Estimated by a model fitted to DFT

* rutile TiO2, Hf_Ti-N_O complex: ML-HSE06 charge-neutral pair binding energy -0.16 eV
* alpha-Al2O3, Se on O's site next to Ta on Al's site: surrogate HSE06 binding energy of the pair in charge state -1 0.86 eV
* monoclinic ZrO2, Ta on the Zr sublattice immediately neighbouring Al on the Zr sublattice: surrogate HSE06 binding energy (positive if they attract) (between neutral defects) 4 eV
* β-Ga2O3, one P atom in place of a host O atom paired with P at a site normally held by Ga at nearest-neighbour distance: ML-predicted HSE06 binding energy (positive if they attract) (P_Ga(0) + P_O(-1) → P_Ga–P_O(-1)) 1.11 eV
* h-BN in P63/mmc, nearest-neighbor pair of a P atom occupying a N site and Fe in place of one B atom: surrogate HSE06 fixed-charge binding energy for Fe_B(-1) + P_N(0) → Fe_B–P_N(-1) 0.73 eV
* zinc-blende SiGe in F-43m, vanadium (V, which isn't a vacancy) on Ge's site next to a vacancy of Ge, an ordered alloy: surrogate HSE06 hybrid DFT binding energy (vanadium_Ge^{-} + Va_Ge^{-} -> (vanadium_Ge-Va_Ge)^{2-}, > 0 is attractive) 0.56 eV
* zinc-blende InP, Ta atom occupying an In site next to a H interstitial: ML-estimated HSE06 binding energy (attraction positive) for Ta_In(0) + H_i(+1) → Ta_In–H_i(+1) 0.85 eV
* 4H-SiC in P63mc, barium in place of one carbon atom next to a tungsten atom occupying a carbon site: ML-HSE06 binding energy with pair and constituents neutral 2.18 eV